Surrogate-model predictions

When a complex of Mg-site La and O-site N (LaMg–NO) in periclase (MgO) is calculated with estimated HSE06, the binding energy (positive if they attract) (La_Mg(+1) + N_O(-1) → La_Mg–N_O(0)) is 0.66 eV.
When a complex of Si-site Cd and the Si vacancy (CdSi–VSi) in beta-Si₃N₄ is calculated with estimated HSE06, the binding energy (positive if they attract) (Cd_Si(0) + v_Si(0) → Cd_Si–v_Si(0)) is 2.39 eV.
When Bi on Ge's site next to interstitial O in diamond-cubic Ge in Fd-3m is calculated with ML-estimated HSE06, the binding energy (positive if they attract) (Fermi level at mid-gap) is 0.01 eV.
We ran surrogate HSE06 on P on O's site next to Si on Hf's site in monoclinic HfO2 in P21/c and found that its binding energy (positive if they attract) (between neutral defects) is 1.89 eV.
We ran ML-predicted HSE06 on a complex of W-site Mo and W-site Sc (MoW–ScW) in 2H-WSe₂ in P6₃/mmc and found that its binding energy (positive if they attract) (Mo_W(0) + Sc_W(+1) → Mo_W–Sc_W(+1)) is 0.04 eV.
We ran ML-estimated HSE06 on a complex of the Ga vacancy and interstitial P (V(Ga)–Pᵢ) in cubic GaP and found that its binding energy (positive if they attract) (v_Ga(-2) + P_i(0) → v_Ga–P_i(-2)) is 2.18 eV.
When a complex of N-site Si and a Ni interstitial (Si(N)–Niᵢ) in wurtzite AlN is calculated with surrogate HSE06, the binding energy (positive if they attract) (Fermi level at the conduction band's bottom) is 0.74 eV.
We ran ML-estimated HSE06 on a complex of Ga-site W and Ga-site Y (WGa–YGa) in ZB GaAs and found that its binding energy (positive if they attract) (between neutral defects) is 0.13 eV.
We ran surrogate HSE06 on a complex of In-site Mn and a H interstitial (Mn(In)–Hᵢ) in indium gallium zinc oxide InGaZnO₄ in P2/m (chemically ordered alloy) and found that its binding energy (positive if they attract) (Mn_In(0) + H_i(+1) → Mn_In–H_i(+1)) is 0.19 eV.
We ran estimated HSE06 on Ag on Sn's site next to Al on Sn's site in alpha-SnO in P4/nmm and found that its binding energy (positive if they attract) (between neutral defects) is 0.51 eV.
When a complex of C-site As and C-site N (AsC–NC) in 3C-SiC in F-43m is calculated with estimated HSE06, the binding energy (positive if they attract) (As_C(+1) + N_C(+1) → As_C–N_C(+2)) is -0.41 eV.
When a complex of a Cr interstitial and interstitial Si (Crᵢ–Siᵢ) in diamond cubic Si in Fd-3m is calculated with ML-predicted HSE06, the binding energy (positive if they attract) (between neutral defects) is 2.28 eV.
When a complex of Al-site Li and a Co interstitial (Li(Al)–Coᵢ) in α-Al₂O₃ in R-3c is calculated with ML-predicted HSE06, the binding energy (positive if they attract) (Li_Al(-2) + Co_i(+1) → Li_Al–Co_i(-1)) is 1.45 eV.
When a complex of Y-site Cd and Y-site Zr (CdY–ZrY) in bixbyite Y₂O₃ is calculated with ML-HSE06, the binding energy (positive if they attract) (Cd_Y(-1) + Zr_Y(+1) → Cd_Y–Zr_Y(0)) is 0.46 eV.
We ran ML-HSE06 on Mg on Mo's site next to interstitial Ni in 2H-MoS2 in P63/mmc and found that its binding energy (positive if they attract) (Fermi level at mid-gap) is 1.35 eV.
We ran ML-predicted HSE06 on a complex of Zr-site In and Zr-site Nb (InZr–NbZr) in m-ZrO₂ and found that its binding energy (positive if they attract) (In_Zr(0) + Nb_Zr(+1) → In_Zr–Nb_Zr(+1)) is 0.13 eV.
When Y on Si's site next to a vacancy of Si in Si2N2O in Cmc21 is calculated with ML-HSE06, the binding energy (positive if they attract) (Y_Si(-1) + v_Si(-2) → Y_Si–v_Si(-3)) is 0.31 eV.
We ran estimated HSE06 on Be on B's site next to Br on N's site in h-BN in P63/mmc and found that its binding energy (positive if they attract) (between neutral defects) is 4.62 eV.
When a complex of In-site C and O-site S (CIn–SO) in bixbyite In₂O₃ in Ia-3 is calculated with ML-predicted HSE06, the binding energy (positive if they attract) (C_In(+1) + S_O(+2) → C_In–S_O(+3)) is 1.5 eV.
We ran estimated HSE06 on a complex of Sr-site B and a Na interstitial (B(Sr)–Naᵢ) in tetragonal SrTiO₃ in I4/mcm and found that its binding energy (positive if they attract) (between neutral defects) is 0.76 eV.
We ran estimated HSE06 on a complex of Si-site Hf and a C interstitial (Hf(Si)–Cᵢ) in α-quartz SiO₂ and found that its binding energy (positive if they attract) (Hf_Si(0) + C_i(+2) → Hf_Si–C_i(+2)) is 0.63 eV.
We ran ML-estimated HSE06 on a complex of a Be interstitial and a Be interstitial (Beᵢ–Beᵢ) in alpha-GaN and found that its binding energy (positive if they attract) (Be_i(+2) + Be_i(+2) → Be_i–Be_i(+4)) is -1.53 eV.
We ran ML-predicted HSE06 on a complex of O-site C and Hf-site Re (CO–ReHf) in hafnon (HfSiO₄) and found that its binding energy (positive if they attract) (C_O(+3) + Re_Hf(+2) → C_O–Re_Hf(+5)) is -0.67 eV.
We ran ML-predicted HSE06 on a complex of Zr-site Cd and a H interstitial (Cd(Zr)–Hᵢ) in hafnium zirconium oxide HfZrO₄ in Pc (chemically ordered alloy) and found that its binding energy (positive if they attract) (Fermi level at the host's own trapped hole's level) is 0.27 eV.
When a complex of Al-site Sn and Al-site W (SnAl–WAl) in rhombohedral perovskite LaAlO₃ is calculated with ML-HSE06, the binding energy (positive if they attract) (Sn_Al(+1) + W_Al(+2) → Sn_Al–W_Al(+3)) is -0.23 eV.
We ran estimated HSE06 on Cd on In's site next to Sr on In's site in zinc-blende InP in F-43m and found that its binding energy (positive if they attract) (between neutral defects) is 0.56 eV.
When a complex of Ga-site Be and a Cr interstitial (Be(Ga)–Crᵢ) in beta-Ga₂O₃ is calculated with ML-predicted HSE06, the binding energy (positive if they attract) (Fermi level at the host's own trapped hole's level) is 1.25 eV.
When a complex of Ca-site La and F-site Si (LaCa–SiF) in calcium fluoride CaF₂ in Fm-3m is calculated with estimated HSE06, the binding energy (positive if they attract) (between neutral defects) is 5.03 eV.
We ran ML-predicted HSE06 on a complex of Ti-site C and Ti-site Nb (CTi–NbTi) in rutile (TiO₂) and found that its binding energy (positive if they attract) (between neutral defects) is 0.22 eV.
We ran ML-HSE06 on a complex of In-site Ca and Ga-site Mo (CaIn–MoGa) in CuAu-I ordered InGaAs₂ in P-4m2 (chemically ordered alloy) and found that its binding energy (positive if they attract) (Ca_In(-1) + Mo_Ga(+1) → Ca_In–Mo_Ga(0)) is 0.27 eV.
When Mg on Zn's site next to interstitial Fe in ZnTe in F-43m is calculated with estimated HSE06, the binding energy (positive if they attract) (Mg_Zn(0) + Fe_i(0) → Mg_Zn–Fe_i(0)) is 0.14 eV.
When a complex of a monovacancy and a Li interstitial (V(C)–Liᵢ) in cubic diamond (C) is calculated with ML-HSE06, the binding energy (positive if they attract) (v_C(0) + Li_i(+1) → v_C–Li_i(+1)) is 3.34 eV.